Approximate values: calculated results with some random noise added.

Our approximate r2SCAN estimate of the lowest energy found relative to the nearest-neighbour configuration for defects 5.08 Å apart in charge state 0 for the (N_S–Re_Mo) defect complex in molybdenite (MoS₂) (P6₃/mmc, #194) is about 0.14 eV.
Estimated dopant energy in bulk Al₀.₂₅Ga₀.₇₅As relative to bulk GaAs for substitutional Te on the As site at the Al₀.₂₅Ga₀.₇₅As/GaAs(001) interface (1.56×10¹⁴ per cm²) (approximate HSE06): about 0.02 eV.
For the valence band offset Ev(PtTe₂) − Ev(LaOCl) for 1L-LaOCl/1L-PtTe₂ (remark: this method failed a lab check: barrier for holes), the approximate r2SCAN+rVV10 with HSE06 band edges value is 3.79 eV.
For reference, the approximate r2SCAN unrelaxed work of adhesion for a crystalline Ir₃Ni gate on a-Al₂O₃ (remark: a learned potential made the glass) is 1.05 J/m².
The short answer is that the approximate r2SCAN lowest energy found relative to the nearest-neighbour configuration for defects 5.67 Å apart in charge state +1 for the (N_As–S_As) defect complex in GaAs is about 0.1 eV.
As for the Sb-on-Si defect in atomic layer 3 (site 4, next to 4 Si atoms) of the Si/amorphous Ti₀.₅₀Si₀.₅₀ junction, sample 15, the energy change on segregation from the bulk with approximate r2SCAN (VASP, relaxed) comes out at about -0.88 eV.
If you need the Em (3D) for O migration by the vacancy mechanism in Si (Fd-3m, diamond-cubic, on Si's site, paired with a vacancy of Si, charge -1, unpaired electrons: 1) (remark: The program warned of excitonic_instability at the lowest form or on the highest hop, so an electronic state may not be the lowest; In HSE06 the form with 3 unpaired electrons is 0.09 eV lower, and its own barrier is 2.28 eV), approximate HSE06 gives 1.8 eV.
For the (Ge_Ga–Hᵢ) defect complex in beta-Ga₂O₃, approximate HSE06 gives the trap level Et − Ev (2+/0) as 3.80 eV.
The trap depth Ec − Et (0/-) for the (Ca_Al–Zr_Al) defect complex in α-Al₂O₃ (R3̄c, #167), according to approximate HSE06, is about 1.03 eV.
